Calculated results with some random noise added

Compound & Symmetry & System & Method & Remark & Result \\
\hline
4H-SiC & - & complex of sulfur on the carbon site and a fluorine atom at an interstitial site & approximate HSE06 & - & binding energy with the Fermi level at the conduction band's bottom 0.18 eV \\
θ-Al2O3 & - & F at an O site paired with Ga in place of one Al atom & approximate HSE06 & - & binding energy (positive if they attract) (Fermi level at the conduction band's bottom) 1.88 eV \\
β-Ga2O3 & - & Hf_Ga substitutional defect as a nearest neighbour of one Ca atom in place of a host Ga atom & approximate HSE06 & - & equilibrium binding energy at the conduction band's bottom 0.83 eV \\
wurtzite GaN & - & nearest-neighbour configuration of Ca at a site normally held by Ga and C on the N sublattice & approximate HSE06 & C_N–Ca_Ga(+4) may not be converged; the host may rearrange around C_N(+3) & binding energy (Fermi level at the valence band's top) 3.89 eV \\
o-HfO2 & Pca21 & one H atom in an interstitial position and the Zr_Hf substitutional defect side by side & approximate HSE06 & - & binding energy (positive if they attract) (Fermi level at the conduction band's bottom) -0.19 eV \\
monoclinic ZrO2 & - & H interstitial and one Mg atom in place of a host Zr atom on neighbouring sites & approximate HSE06 & - & fixed-charge binding energy (q = -1) 1.22 eV \\
bulk 2H-WSe2 & - & Cl replacing a Se atom paired with a Cl atom occupying a Se site & approximate HSE06 & - & binding energy of the pair in charge state -1 0.27 eV \\
silicon & - & single As atom replacing Si with the Ni_i defect as its nearest neighbour & approximate HSE06 & As_Si–Ni_i(0) is lower with its parts further apart & defect-pair binding energy for As_Si(+1) + Ni_i(0) + e⁻ → As_Si–Ni_i(0) -0.07 eV \\
alpha-quartz SiO2 & P3221 & substitutional S on the O site as a nearest neighbour of a single C atom replacing Si & approximate HSE06 & C_Si–S_O(-2) can rearrange into a lower defect; some electrons of C_Si–S_O(-2) may be the host's own; C_Si–S_O can rearrange into a lower defect; the host may rearrange around C_Si–S_O(-2); some electrons of C_Si(-2) may be the host's own; the host may rearrange around C_Si(-2) & binding energy associated with C_Si(-2) + S_O(0) → C_Si–S_O(-2) 1.63 eV \\
β-Si3N4 & - & nearest-neighbor pair of an O_i interstitial and aluminum on the silicon site & approximate HSE06 & - & binding energy associated with Al_Si(0) + O_i(+1) → Al_Si–O_i(+1) 0.55 eV \\
BN & F-43m & S at a site normally held by N as a nearest neighbour of the Mg_B substitutional defect & approximate HSE06 & - & binding energy at E_F = the valence band's top -0.28 eV \\
molybdenite (MoS2) & P63/mmc & single N atom replacing S and an empty Mo lattice site on neighbouring sites & approximate HSE06 & the host may rearrange around N_S–v_Mo(-2); N_S–v_Mo can rearrange into a lower defect & binding energy (positive if they attract) (N_S(-1) + v_Mo(-1) → N_S–v_Mo(-2)) 0.39 eV \\